Estimates for ideal, clean interfaces

Task: estimate the estimated r²SCAN+rVV10 result for Fe(110) on HfSi(111) (FeB structure) (remark: this method has passed no lab check, and failed one on pairs that react).
Answer: ideal work of separation 3.8 J/m2

Task: estimate the estimated r²SCAN+rVV10 result for Ir3Si(110)/K2Se3(010) (remark: this method failed a lab check: work of separation).
Answer: ideal work of separation 2.63 J/m2